C1 Si1 Zr2 [P6₃/mmc]; ML-r2SCAN; shear modulus 101 GPa
Fe₀.₇₅Al₀.₁₅B₀.₁ metallic glass; ML-r2SCAN (remark: a learned potential made the glass); density 6.7 g/cm³